Estimates, from a fitted model

For each compound: ML-estimated thermal conductivity k [W/(cm K)]; ML-estimated enthalpy of formation [eV/atom]; ML-estimated Debye temperature [kelvin]
Mg2SbAg3O6 | 0.0360 -1.61 355
Fe0.06Ga0.94HO2 | 0.050 -1.78 562
Zr0.85Y0.15O1.926 | 0.0214 -3.78 548
Si0.3Co0.7 | 0.141 -0.39 494
Sc0.2Yb1.8Si2O7 | 0.0419 -3.49 500
Hf4Ce4K5O16F | 0.0209 -3.44 379
Er2Ru0.1Zr1.9O7 (Fd-3m, #227) | 0.0179 -3.77 503
P-1 Sr2Cu(SO3)3 | 0.0190 -2.02 343
Ag2CoF7Zn | 0.0109 -1.93 268
CuAgO | 0.0258 -0.40 160
LiSn2BF8 | 0.0092 -2.69 215
AgSb2 | 0.166 0.01 178
Rb9La4TmO12 | 0.0105 -2.56 250
CdH2 | 0.0370 0.17 243
Zr0.92Ta0.08B2 | 0.96 -1.05 871
Li2BeSi0.9Ge0.1O4 | 0.077 -2.89 794
Cd(SbTe2)2 | 0.0072 -0.22 159
Sr0.52Cd0.48F2 | 0.0209 -3.34 329
Ge3I7Br | 0.0064 -0.34 110
Pnma La2SnS5 | 0.0131 -1.75 297
RbOH·H2O | 0.0143 -1.31 266
Rb2Sb2S5 | 0.0104 -0.73 165
AlTa0.8Nb0.2O4 | 0.0271 -3.25 577
Sc5Bi3Se12 | 0.0105 -1.26 221
Rb2Sr2La4Pt3S12 | 0.0106 -1.79 227
CuH2TeO5 | 0.0361 -1.08 385
BaIn0.7Ga1.3SiS6 | 0.0078 -1.27 270
Fe5Se7 (C2/m, #12) | 0.0300 -0.34 209
PrBi2Br0.97Cl0.03O4 (P4/mmm, #123) | 0.0150 -2.08 266
ZnAg2Sn | 0.462 -0.04 169
rubidium strontium fluoride | 0.0237 -3.67 295
Mg2ZnP2 | 0.0344 -0.69 428